# A fitted model's guesses (not simulated directly)

## NaMgZnAlS4 (space group P-42c), In on S's site, in the growth that favours it most
ML-r²SCAN with HSE06 band edges results
remark: further charges may be stable
formation energy with the Fermi level at midgap: 2.92 eV